Surrogate-model predictions

Calculations on the interface between Os(0001) and NaCl(110) (rock salt structure) with surrogate r²SCAN+rVV10 (remark: this method failed a lab check: a work of adhesion's change between two substrates) yield a work of separation of 0.61 J m⁻².